Task: estimate the ML-r²SCAN with HSE06's shift result for amorphous Al59Si28Nb13 oxide (remark: a learned potential made the glass; this method failed a lab check).
Answer: predicted Tauc gap 4.59 eV

Task: estimate the ML-r²SCAN with HSE06's shift result for amorphous Pb56Ni44 oxide (remark: a learned potential made the glass; this method failed a lab check).
Answer: predicted Tauc gap 2.76 eV